Q: What does ML-r²SCAN give for the (211) surface plane of Fe<sub>4</sub>Co<sub>3</sub>Ir (space group Im-3m)?
A: The r2SCAN-calculated hydrogen adsorption energy ΔE_H is -0.71 eV.

Task: estimate the ML-RPBE result for the (110) surface plane of Sb<sub>5</sub>Se<sub>4</sub> (space group I4/m).
Answer: DFT-RPBE adsorption energy E<sub>ads</sub> of N 1.32 eV

Task: estimate the ML-RPBE result for the (111) surface plane of V<sub>12</sub>Cr<sub>9</sub>B<sub>3</sub>Ru<sub>4</sub> (space group Pmmm).
Answer: CH<sub>3</sub> adsorption energy (RPBE) -0.12 eV

Task: estimate the ML-r²SCAN result for the (010) surface plane of RuSi<sub>15</sub>C<sub>16</sub> (space group Cm).
Answer: energy of adsorption of OOH (r²SCAN meta-GGA) 2.55 eV

Q: What does ML-BEEF-vdW, on RPBE's structures give for the (0001) surface plane of Pd<sub>3</sub>Ga (space group P6<sub>3</sub>/mmc)?
A: The H adsorption energy (BEEF-vdW) is -0.37 eV.

Task: estimate the ML-RPBE result for the ZnIr2B2(103) surface (space group #139).
Answer: DFT-RPBE adsorption energy E<sub>ads</sub> of H -0.32 eV

Q: What does ML-RPBE give for the (121) surface of Pd5Pt4Sn (space group P4/m)?
A: The DFT-RPBE adsorption energy E<sub>ads</sub> of O is 1.25 eV.

Task: estimate the ML-r²SCAN result for the (10-11) surface plane of Re<sub>4</sub>Bi<sub>12</sub>As<sub>27</sub>P<sub>9</sub>Pt<sub>20</sub> (space group P-3).
Answer: r2SCAN-calculated oxygen adsorption energy ΔE_O 0.12 eV

Task: estimate the ML-RPBE result for the (100) surface plane of ZnFe<sub>4</sub> (space group Pm-3n).
Answer: DFT-RPBE adsorption energy E<sub>ads</sub> of H -0.42 eV

Q: What does ML-r²SCAN give for the (111) surface of Sr2Y12Ge17 (space group Pmm2)?
A: The r2SCAN-calculated hydrogen adsorption energy ΔE_H is -0.33 eV.

Task: estimate the ML-RPBE result for the (001) surface plane of PtZnGe (space group P4/nmm).
Answer: DFT-RPBE adsorption energy E<sub>ads</sub> of H 0.15 eV

Q: What does ML-RPBE give for the (001) surface plane of HfZr<sub>3</sub>Ti<sub>4</sub>Sb<sub>4</sub> (space group Pm)?
A: The CO adsorption energy (RPBE) is -1.84 eV.

Q: What does ML-RPBE give for the (001) surface plane of Sc<sub>2</sub>Si<sub>2</sub>S<sub>7</sub> (space group C2)?
A: The DFT-RPBE adsorption energy E<sub>ads</sub> of H is 0.98 eV.

Q: What does ML-r²SCAN give for the (113) surface plane of Y<sub>2</sub>ScGa (space group P4/mmm)?
A: The r2SCAN-calculated hydrogen adsorption energy ΔE_H is -1.19 eV.

Q: What does ML-RPBE give for the (110) surface plane of RuCu<sub>4</sub> (space group Pmmn)?
A: The DFT-RPBE adsorption energy E<sub>ads</sub> of O is 0.50 eV.

Q: What does ML-RPBE give for the (011) surface of Ba4AlIn2Ag5Hg2 (space group Pmmn)?
A: The CO adsorption energy (RPBE) is -0.57 eV.